Estimated by a model fitted to DFT

ML-estimated HSE predicts that Se substituting for O next to Mg substituting for Hf in m-hafnium oxide has an Eb (positive = bound) for (Mg_{Hf}–Se_{O})⁰ from Mg_{Hf}²⁻ + Se_{O}²⁺ of 2.25 eV.
ML-predicted HSE predicts that S substituting for C next to N substituting for C in zinc blende silicon carbide has an Eb (positive = bound) for (N_{C}–S_{C})⁺ from N_{C}⁺ + S_{C}²⁺ + 2 e⁻ of -0.11 eV.